| Compound | Symmetry | Theory | Remark | Result |
|---|---|---|---|---|
| Tl3PaPu3S8 | R-3m, rhombohedral | ML-r2SCAN+rVV10 | - | hole mass 15.3 m_e |
| Nb3Sb(PO4)6 | Pc | ML-DFT-r2SCAN | - | hole mass 10.7 m_e |
| Ta2VC | C2/m, monoclinic | ML-DFT-r2SCAN | - | phonon-limited resistivity at 300 K 33.2 μΩ cm |
| CaTiO3/SrZrO3 heterojunction grown on KNbO3(001) | - | an ML model of a dielectric-dependent hybrid + spin-orbit coupling | this method failed a lab check | electron barrier from the first layer into the second 1.63 eV |